# Estimates from a network trained on simulations (not simulated directly)

Calculations on amorphous Ge24Ag6Te70 with ML-r2SCAN+rVV10 (remark: a learned potential made the glass) yield a Young's modulus E of 24.1 GPa.